ML-PBEsol+SOC gives Sc2Ni2Zn in Immm an electron-phonon resistivity at 300 K of 26.3 uOhm cm. ML-r2SCAN meta-GGA gives Sc2Mn18Co3Bi2As6 in C2/m an electron-phonon resistivity at 300 K of 148 uOhm cm. ML-r2SCAN meta-GGA gives Ti4Se5S in C2/m an electron-phonon resistivity at 300 K of 137 uOhm cm. ML-PBEsol+SOC gives BaNb5SnRh in I-4 an electron-phonon resistivity at 300 K of 112 uOhm cm. ML-r2SCAN meta-GGA predicts that Zr3Al2Zn3Au4 in I4/mmm has an electron-phonon resistivity at 300 K of 33.0 uOhm cm. ML-r2SCAN meta-GGA predicts that HfPd2Ga2 in Pmmn has an electron-phonon resistivity at 300 K of 37.2 uOhm cm. ML-r2SCAN meta-GGA gives SrTi2Nb6Al7Cu5 in Pmmm an electron-phonon resistivity at 300 K of 53 uOhm cm. ML-r2SCAN meta-GGA predicts that Cu2Mn in P4/mmm has an electron-phonon resistivity at 300 K of 8.0 uOhm cm. ML-r2SCAN meta-GGA gives Y6Th2Al5N12 in C2/m an electron-phonon resistivity at 300 K of 40.0 uOhm cm. ML-r2SCAN meta-GGA gives Li2Zr7S9 in P3m1 an electron-phonon resistivity at 300 K of 91 uOhm cm. ML-r2SCAN meta-GGA predicts that TaSe in P63/mmc has an electron-phonon resistivity at 300 K of 48 uOhm cm. ML-DFT (PBEsol) gives Y6RuBi2 in P4/nmm an electron-phonon resistivity at 300 K of 108 uOhm cm. ML-DFT (PBEsol) predicts that Zr2NbC3 in Pnma has an electron-phonon resistivity at 300 K of 25.1 uOhm cm. ML-DFT (PBEsol) predicts that Mo4Ga3Al17 in P321 has an electron-phonon resistivity at 300 K of 20.2 uOhm cm. ML-r2SCAN meta-GGA predicts that Dy4S3 in R-3m has an electron-phonon resistivity at 300 K of 57 uOhm cm. ML-r2SCAN meta-GGA predicts that Co2Ni2Ga in R-3m has an electron-phonon resistivity at 300 K of 7.6 uOhm cm.